Estimates, from a fitted model

Columns: ML-estimated forbidden gap [electron-volts]; ML-estimated thermal conductivity [W/(cm K)]
K0.97Rb0.28Bi7.25Pb3.5S15 is 1.02 0.0065
cubic Ga0.9In0.1V4S8 [F-43m] is 0.24 0.0224
Cu2Ge0.99Si0.01Se3 is 0.86 0.0160
Zn0.96Sb0.04O is 3.28 0.147
Li2SnTe0.92Cr0.08O6 is 3.39 0.0491
CsAl2AgS4 is 3.39 0.0079
Ni0.99Zn0.01I2O6 is 3.55 0.0199
Cd4Be3Ge3SO12 is 3.94 0.0408
Cs2LiScI6 is 3.16 0.00488
Sr4CuSb2SeO13 is 2.95 0.0233
GaHoTe3 is 0.81 0.0102
AlAs0.1P0.9 is 2.33 0.257
Pb0.96Ag0.04Se is 0.27 0.0140
Al0.1176La0.0024Ga0.38In0.5P is 2.04 0.074
NaErCdTe3 is 1.70 0.0083
cubic Pb0.84Sr0.16Se [Fm-3m] is 0.59 0.0092
Sn(SiAs)3 is 1.02 0.0475
CaPO2N is 5.80 0.0395
Ba2NiSO6 is 3.94 0.0251
EuScAgS3 is 1.78 0.0110
TaAg3Se4 is 2.26 0.0097
TiH8O8 is 4.18 0.0166
RbSbTe1.6S0.4 is 0.78 0.00450
Sr2CuSO6 is 2.79 0.0244
Rb2.92Cs0.08Ag9P4Se16 is 1.99 0.00313
BaNb2V2O11 is 2.09 0.0217
SrSbO2I is 3.23 0.0120
Sn0.33Ca0.67S is 2.31 0.0163
SnSeO is 1.49 0.053
Sr5Sb4Mo2O17 is 3.04 0.0133
Ta2ZnTe6 is 0.24 0.0170
Sb0.9118Bi0.0582As0.95Se3.08 is 1.26 0.0064